At the ML-r2SCAN+rVV10 level, melt-quenched amorphous indium germanium tin oxide (Ge/(In+Ge+Sn) = 0.32, Sn/(In+Ge+Sn) = 0.06) (remark: a learned potential made the glass) shows a formation energy of -1.8 eV/atom. At the ML-r2SCAN+rVV10 level, melt-quenched amorphous Se-Te-As (39 at.% Te and 8 at.% As, balance Se) (remark: a learned potential made the glass) shows a formation energy of 0.1 eV/atom. At the ML-r2SCAN+rVV10 level, amorphous Si95Ni5 oxide (remark: a learned potential made the glass) shows a formation energy of -3.0 eV/atom. According to ML-r2SCAN, a-Ca-Zr-Zn (20 at.% Zr and 11 at.% Zn, balance Ca) (remark: a learned potential made the glass) has a formation energy of 0.1 eV/atom. At the ML-r2SCAN+rVV10 level, melt-quenched amorphous niobium hafnium oxide (Nb₀.₉₃Hf₀.₀₇O₂.₄₆₅) (remark: a learned potential made the glass) shows a formation energy of -2.9 eV/atom. At the ML-r2SCAN+rVV10 level, amorphous Zn46Ga36W18 oxide (remark: a learned potential made the glass) shows a formation energy of -1.9 eV/atom. At the ML-r2SCAN+rVV10 level, melt-quenched amorphous indium tin silicon tellurium oxide (Sn/(In+Sn+Si+Te) = 0.29, Si/(In+Sn+Si+Te) = 0.21, Te/(In+Sn+Si+Te) = 0.05) (remark: a learned potential made the glass) shows a formation energy of -2.0 eV/atom. According to ML-r2SCAN+rVV10, amorphous Hf60Mg20Al20 oxide (remark: a learned potential made the glass) has a formation energy of -3.5 eV/atom. According to ML-r2SCAN+rVV10, melt-quenched amorphous zinc tin indium magnesium oxide (Sn/(Zn+Sn+In+Mg) = 0.32, In/(Zn+Sn+In+Mg) = 0.22, Mg/(Zn+Sn+In+Mg) = 0.13) (remark: a learned potential made the glass) has a formation energy of -1.8 eV/atom. According to ML-r2SCAN+rVV10, amorphous Te58W25Ti17 oxide (remark: a learned potential made the glass) has a formation energy of -1.8 eV/atom. According to ML-r2SCAN+rVV10, amorphous Si69Y15C16 at 2.551 g/cm³ (remark: a learned potential made the glass) has a formation energy of 0.0 eV/atom. At the ML-r2SCAN+rVV10 level, melt-quenched amorphous lead barium tellurium oxide (Ba/(Pb+Ba+Te) = 0.25, Te/(Pb+Ba+Te) = 0.06) (remark: a learned potential made the glass) shows a formation energy of -1.6 eV/atom.